Q: What does ML-r2SCAN+rVV10 give for the ordered MnTe₀.₂₅Se₀.₇₅ (100) surface (I-42m, #121)?
A: The E_vac − E_VBM is 5.74 eV.